Output of a DFT surrogate (not first-principles results):

- Cl$_{9}$Cs$_{3}$Mn$_{2}$Zn (R3m): ML-r²SCAN+U+rVV10 shifted to the HSE06 gap real refractive index (589 nm) 1.8
- In2VBr4 (Cmmm): ML-r²SCAN+U+rVV10 shifted to the HSE06 gap real refractive index (589 nm) 2.4
- Cl$_{6}$Cs$_{2}$FeK (I4/mmm): ML-r²SCAN+U+rVV10 shifted to the HSE06 gap real refractive index (589 nm) 1.8
- Ce$_{2}$ClNO$_{2}$ (P4mm): ML-r²SCAN+U shifted to the HSE06 gap real refractive index (589 nm) 2.8
- AgAs$_{3}$O$_{8}$ (P$\bar{3}$m1): ML-r²SCAN shifted to the HSE06 gap real refractive index (589 nm) 1.9
- Rb2KCsCl4 (Cmcm): ML-r²SCAN+rVV10 shifted to the HSE06 gap real refractive index (589 nm) 1.6
- Na$_{4}$O$_{6}$SbSc (C2): ML-r²SCAN shifted to the HSE06 gap real refractive index (589 nm) 1.8
- AmH$_{14}$N$_{3}$O$_{10}$Pb$_{9}$S$_{3}$ (P$\bar{1}$): ML-r²SCAN+rVV10 shifted to the HSE06 gap real refractive index (589 nm) 2.3
- Ba$_{3}$CdO$_{18}$Sr$_{2}$Te$_{4}$ (P2$_{1}$): ML-r²SCAN shifted to the HSE06 gap real refractive index (589 nm) 1.9
- Na2HgGeSe4 (I41/a): ML-r²SCAN shifted to the HSE06 gap real refractive index (589 nm) 2.8
- Sr2Ga2Se5 (P622): ML-r²SCAN shifted to the HSE06 gap real refractive index (589 nm) 2.5
- F$_{6}$GaKZn (P$\bar{1}$): ML-r²SCAN shifted to the HSE06 gap real refractive index (589 nm) 1.4
- CaVTe3As2Se6 (P21): ML-r²SCAN+rVV10 shifted to the HSE06 gap real refractive index (589 nm) 3.8
- ErMgSe2F (P4mm): ML-r²SCAN shifted to the HSE06 gap real refractive index (589 nm) 2.4
- BiLaOS$_{2}$ (Pmn2$_{1}$): ML-r²SCAN shifted to the HSE06 gap real refractive index (589 nm) 3.5
- SrB2Se4 (P21/c): ML-r²SCAN shifted to the HSE06 gap real refractive index (589 nm) 2.5
- BaMgS$_{4}$Si (P2$_{1}$/m): ML-r²SCAN+rVV10 shifted to the HSE06 gap real refractive index (589 nm) 2.2
- CsNa$_{4}$RbSb$_{2}$ (Pmm2): ML-r²SCAN+rVV10 shifted to the HSE06 gap real refractive index (589 nm) 3.3
- Ga$_{2}$MnNa$_{2}$O$_{6}$ (C2/m): ML-r²SCAN+U shifted to the HSE06 gap real refractive index (589 nm) 2.0
- Ho$_{5}$O$_{12}$Pb$_{2}$ (C2/m): ML-r²SCAN shifted to the HSE06 gap real refractive index (589 nm) 2.3
- CsF$_{2}$NaNi$_{9}$O$_{24}$P$_{6}$ (P$\bar{1}$): ML-r²SCAN+U shifted to the HSE06 gap real refractive index (589 nm) 1.7
- Cs2Mo(PO4)2 (P21): ML-r²SCAN shifted to the HSE06 gap real refractive index (589 nm) 1.7
- BaPtH2Cl8 (P-1): ML-r²SCAN+rVV10 shifted to the HSE06 gap real refractive index (589 nm) 2.0
- B$_{12}$Ge$_{2}$Mg (C2/m): ML-r²SCAN+rVV10 shifted to the HSE06 gap real refractive index (589 nm) 3.0
- Cl$_{6}$H$_{34}$N$_{12}$O$_{14}$Tb$_{2}$ (P$\bar{1}$): ML-r²SCAN+rVV10 shifted to the HSE06 gap real refractive index (589 nm) 1.6
- Co$_{6}$O$_{16}$SSr$_{4}$ (I$\bar{4}$m2): ML-r²SCAN shifted to the HSE06 gap real refractive index (589 nm) 2.1
- AgBr$_{4}$Cu$_{2}$Tl (I222): ML-r²SCAN+rVV10 shifted to the HSE06 gap real refractive index (589 nm) 2.2
- BrLiO$_{3}$U (P2$_{1}$/m): ML-r²SCAN shifted to the HSE06 gap + spin-orbit coupling real refractive index (589 nm) 2.1
- Al$_{2}$H$_{5}$Na$_{3}$Te$_{5}$ (P4$_{2}$/mbc): ML-r²SCAN+rVV10 shifted to the HSE06 gap real refractive index (589 nm) 2.5
- C$_{9}$H$_{14}$YN$_{3}$O$_{10}$S$_{3}$ (P$\bar{1}$): ML-r²SCAN+rVV10 shifted to the HSE06 gap real refractive index (589 nm) 1.8
- Al$_{2}$Se$_{5}$Zn$_{2}$ (P2$_{1}$): ML-r²SCAN shifted to the HSE06 gap real refractive index (589 nm) 2.5
- KH2PO4 (P21/c): ML-r²SCAN shifted to the HSE06 gap real refractive index (589 nm) 1.5